These calculated values have been blurred a little, so none is exact.

Method: approximate r2SCAN; property: impurity-vacancy binding energy (positive for attraction); structure: Ti-vacancy-assisted migration of Ti-site Ni in Ti (P63/mmc, No. 194, hcp); value: about 0.09 eV.
The approximate r2SCAN+rVV10 with HSE06 band edges functional places the valence band offset (bottom layer relative to the top layer) for the 2D heterostructure tungsten sulfoselenide/platinum disulfide (remark: this method failed a lab check: barrier for holes) at about -1.08 eV.
Applied to B on the Si site complexed with the O interstitial (B_{Si}–O_{i}) in beta-Si3N4 (P63/m, No. 176) (remark: B_Si–O_i can rearrange into a lower defect), approximate HSE06 gives the metastable (−1/−2) charge transition level above the VBM as 3.80 eV.
Here the dopant segregation energy referenced to the bulk for C for Si in plane 4 (site 2, with 2 Ge and 2 Si as neighbours) at a contact of amorphous Ti0.62(Si,Ge)0.38 on Si0.5Ge0.5, sample 1 is given by approximate HSE06 + SOC as 0.1 eV.
The value we adopt for the approximate r2SCAN+rVV10 with HSE06 band edges electron injection barrier of I41/amd tungsten monoboride (001)/P42/nmc hafnium oxide (001) (remark: this method failed a lab check: a barrier's change between two metals on one substrate) is 1.64 eV.
The value we adopt for the approximate r2SCAN segregation energy at the most favorable site of W in Al at 500 K is -0.81 eV.
The table lists the approximate HSE06 (0/−2) charge transition level below the CBM for interstitial F next to interstitial F in zinc-blende SiGe (F-43m, an ordered alloy) (remark: F_i–F_i(0) can rearrange into a lower defect; at or just beyond a band edge in HSE06) as -0.2 eV.
Based on approximate r2SCAN, the max. ETS over solute jumps for Si-vacancy-assisted migration of Si-site S in SiC (P63mc, No. 186, 4H, charge state -2) is estimated at 3.80 eV.
Our approximate r2SCAN estimate of the two-dimensional migration barrier ΔEm in the (0 1 0) plane (upper limit) for In interstitial migration in HfO2 (Pca21, No. 29, polar orthorhombic, charge state +3) (remark: r2SCAN's barrier changed by +0.53 eV from the smaller supercell to the larger, so it may not be converged in the cell's size) is about 2.73 eV.
Result for antimony occupying the nitrogen site at the boundary between the Al0.25Ga0.75N layer and the underlying GaN(0001) (2.85×10¹⁴ cm⁻²), approximate HSE06 level, segregation energy from bulk GaN: about 0.01 eV.
With approximate r2SCAN with HSE06 band edges, the hole injection barrier for the α-FeSi2/SiGe (001) metal-semiconductor junction is 0.5 eV.
